In place of calculations or measurements, all entries below give a machine-learned model's estimate of what the named method would yield. Some random noise has been added.

Note on Be on a host lattice site at the interface that Ge(111) forms with Ru₂Si (remark: an idealized interface): bulk-to-interface transfer energy (dopant energy at the best interface site minus that in the semiconductor) with ML-estimated DFT (r2SCAN) is -1.6 eV.
The ML-estimated DFT (r2SCAN) data give the segregation energy per atom (most stable interface position minus a position inside the semiconductor) for substitutional Be at an interface site in the V₃Si/Ge(001) stack (remark: an idealized interface) as -0.8 eV.
ML-estimated DFT (r2SCAN) puts the segregation energy per dopant atom for substitutional Al placed at the AuCu-on-SiGe(110) interface (remark: an idealized interface) at -1.7 eV.
The interfacial segregation energy (energy at the preferred interface site, taking the semiconductor interior as zero) for an interstitial Zn atom at the interface between ZrVSi and Si(001) (remark: an idealized interface), according to ML-estimated DFT (r2SCAN), is -0.9 eV.
Method: ML-estimated DFT (r2SCAN); property: dopant segregation energy; structure: the Er₅Si₃/Si(001) heterointerface hosting a substitutional As atom (remark: an idealized interface); value: -1.1 eV.
At the ML-estimated DFT (r2SCAN) level, the dopant segregation energy (best interface site relative to the semiconductor interior, negative if the interface is preferred) for the Na_i defect at the junction of Sn and Ge(001) (remark: an idealized interface) is -1.8 eV.
Estimated segregation energy (dopant energy at the best interface site minus that inside the semiconductor) for the Pt_i defect in the interfacial region of Cr₃Si (A15)/SiGe(001) (remark: an idealized interface) (ML-estimated DFT (r2SCAN)): -2.8 eV.
If ML-estimated DFT (r2SCAN) is used for Sn on the Si sublattice at the buried interface of a-Al₂Ti₂O₇-covered Si(001) (remark: an idealized interface; a learned potential made the glass), the resulting best-site segregation energy is 0.03 eV.
If you need the best-site segregation energy (interface minus semiconductor interior) for Al on a host lattice site at the interface that Si(111) forms with Al (remark: an idealized interface), ML-estimated DFT (r2SCAN) gives -1.0 eV.
With exchange and correlation described by ML-estimated DFT (r2SCAN), the best-site segregation energy for CrGe on Si(111) with Zn substituting for Si at the interface (remark: an idealized interface) is about -2.0 eV.
The ML-estimated DFT (r2SCAN) value of the segregation energy (final minus initial energy as the dopant leaves the semiconductor interior for the best interface site) for an interface between ScPd₃ and Si(001) containing Na at an interstitial site (remark: an idealized interface) is -0.9 eV.
The predicted bulk-to-interface transfer energy (dopant energy at the best interface site minus that in the semiconductor) for interstitial F at the boundary between Si(001) and a film of CaBi₂ (remark: an idealized interface), using ML-estimated DFT (r2SCAN), is about -3.0 eV.
Checked the ML-estimated DFT (r2SCAN) interfacial segregation energy (energy at the preferred interface site, taking the semiconductor interior as zero) for an interface between Sr and Si(111) containing interstitial Mo (remark: an idealized interface) and got -1.79 eV.
